Learned estimates of DFT results for known or invented materials.

When the SrSnO₃–CaGeO₃ heterointerface, strained to LaAlO₃ (001) is calculated with an ML model of a dielectric-dependent hybrid+SOC (remark: this method failed a lab check), the conduction band offset (CaGeO₃ relative to SrSnO₃) is -0.31 eV.

When the β-Al₀.₅In₀.₂₅Ga₁.₂₅O₃–β-(Al₀.₇₅In₀.₂₅)₂O₃ heterointerface, strained to β-Ga₂O₃ (001) is calculated with an ML model of a dielectric-dependent hybrid+SOC (remark: this method failed a lab check), the conduction band offset (β-Al₁.₅In₀.₅O₃ relative to β-Al₀.₅In₀.₂₅Ga₁.₂₅O₃) is 0.60 eV.

We ran an ML model of a dielectric-dependent hybrid+SOC on KTa0.5Nb0.5O3/PbZr0.5Sn0.5O3 on PbZr0.5Ti0.5O3(001) (remark: this method failed a lab check) and found that its conduction band offset (PbZr₀.₅Sn₀.₅O₃ relative to KTa₀.₅Nb₀.₅O₃) is 0.81 eV.

We ran an ML model of a dielectric-dependent hybrid+SOC on LaAl0.75Lu0.25O3/K0.5Na0.5NbO3 on Sr0.5Pb0.5SnO3(001) (remark: this method failed a lab check) and found that its conduction band offset (K₀.₅Na₀.₅NbO₃ relative to LaAl₀.₇₅Lu₀.₂₅O₃) is -3.04 eV.

We ran an ML model of a dielectric-dependent hybrid+SOC on the Sr₀.₅Ca₀.₅SnO₃–NaNb₀.₅Sb₀.₅O₃ heterointerface, strained to SrZr₀.₅Ti₀.₅O₃ (001) (remark: this method failed a lab check) and found that its conduction band offset (NaNb₀.₅Sb₀.₅O₃ relative to Sr₀.₅Ca₀.₅SnO₃) is 0.01 eV.

We ran an ML model of a dielectric-dependent hybrid+SOC on LaAl0.5Lu0.5O3/LaAl0.5Y0.5O3 on KNbO3(001) (remark: this method failed a lab check) and found that its conduction band offset (LaAl₀.₅Y₀.₅O₃ relative to LaAl₀.₅Lu₀.₅O₃) is 0.01 eV.

We ran an ML model of a dielectric-dependent hybrid+SOC on the SrTiO₃–KNb₀.₅Sb₀.₅O₃ heterointerface, strained to KTa₀.₅Nb₀.₅O₃ (001) (remark: this method failed a lab check) and found that its conduction band offset (KNb₀.₅Sb₀.₅O₃ relative to SrTiO₃) is 0.48 eV.

We ran an ML model of a dielectric-dependent hybrid+SOC on the PbZr₀.₅Ti₀.₅O₃–La₀.₅Bi₀.₅ScO₃ heterointerface, strained to BaTiO₃ (001) (remark: this method failed a lab check) and found that its conduction band offset (La₀.₅Bi₀.₅ScO₃ relative to PbZr₀.₅Ti₀.₅O₃) is 0.54 eV.